# Learned estimates of DFT results for known or invented materials (not calculations)

Au(111)/W-terminated W2B(001) interface by ML-r2SCAN+rVV10 (remark: this method failed a lab check) => work of separation (WoS) 4.0 J/m²
Li(110) on B-ended TiB2(0001) (aluminium diboride structure) by ML-r2SCAN+rVV10 (remark: this method failed a lab check) => work of separation (WoS) 3.9 J/m²
AgMg(110)/GaN(11−20) interface by ML-r2SCAN+rVV10 (remark: this method failed a lab check) => work of separation (WoS) 1.6 J/m²
Tl(0001)/Y2Si2O7(111) interface by ML-r2SCAN+rVV10 (remark: this method failed a lab check) => work of separation (WoS) 0.4 J/m²
Tl(0001) on LaInO3(100) (orthorhombic perovskite structure) by ML-r2SCAN+rVV10 (remark: this method failed a lab check) => work of separation (WoS) 0.7 J/m²
Sn(100)/Sc-terminated ScB2(11−21) interface by ML-r2SCAN+rVV10 (remark: this method failed a lab check) => work of separation (WoS) 1.7 J/m²
Ag(111)/VC(110) interface by ML-r2SCAN+rVV10 (remark: this method failed a lab check) => work of separation (WoS) 2.4 J/m²
In(101)/YPO4(100) interface by ML-r2SCAN+rVV10 (remark: this method failed a lab check) => work of separation (WoS) 0.5 J/m²
Na(110)/N-terminated Ta2N(0001) interface by ML-r2SCAN+rVV10 (remark: this method failed a lab check) => work of separation (WoS) 1.4 J/m²
Ir(111)/BaO(001) interface by ML-r2SCAN+rVV10 (remark: this method failed a lab check) => work of separation (WoS) 1.0 J/m²
V(110)/Nb2O5(111) interface by ML-r2SCAN+rVV10 (remark: this method failed a lab check) => work of separation (WoS) 3.2 J/m²
Ir(001)/Zr-terminated ZrB2(0001) interface by ML-r2SCAN+rVV10 (remark: this method failed a lab check) => work of separation (WoS) 6.4 J/m²
Fe(110)/C-terminated Ti3AlC(001) interface by ML-r2SCAN+rVV10 (remark: this method failed a lab check) => work of separation (WoS) 3.9 J/m²
W(110)/MoSi-terminated Mo3Si(001) interface by ML-r2SCAN+rVV10 (remark: this method failed a lab check) => work of separation (WoS) 4.9 J/m²
Na(110)/BaF2(110) interface by ML-r2SCAN+rVV10 (remark: this method failed a lab check) => work of separation (WoS) 0.4 J/m²
Li(110)/CaTiO3(100) interface by ML-r2SCAN+rVV10 (remark: this method failed a lab check) => work of separation (WoS) 1.5 J/m²
W(110) on WO2(100) (tugarinovite structure) by ML-r2SCAN+rVV10 (remark: this method failed a lab check) => work of separation (WoS) 2.8 J/m²
Re(0001)/C54-structured TiSi2(001) interface by ML-r2SCAN+rVV10 (remark: this method failed a lab check) => work of separation (WoS) 4.7 J/m²
Tl(0001)/ZrO2-terminated BaZrO3(001) interface by ML-r2SCAN+rVV10 (remark: this method failed a lab check) => work of separation (WoS) 0.6 J/m²
V(110)/Al-terminated AlB2(10−14) interface by ML-r2SCAN+rVV10 (remark: this method failed a lab check) => work of separation (WoS) 4.2 J/m²
V(110)/MoSi2(101) interface by ML-r2SCAN+rVV10 (remark: this method failed a lab check) => work of separation (WoS) 4.8 J/m²
Ga(010)/V-terminated V3Si(111) interface by ML-r2SCAN+rVV10 (remark: this method failed a lab check) => work of separation (WoS) 3.1 J/m²
Pd(001)/B-terminated AlB2(10−14) interface by ML-r2SCAN+rVV10 (remark: this method failed a lab check) => work of separation (WoS) 4.1 J/m²
Zn(0001)/O-terminated PdCoO2(0001) interface by ML-r2SCAN+rVV10 (remark: this method failed a lab check) => work of separation (WoS) 2.4 J/m²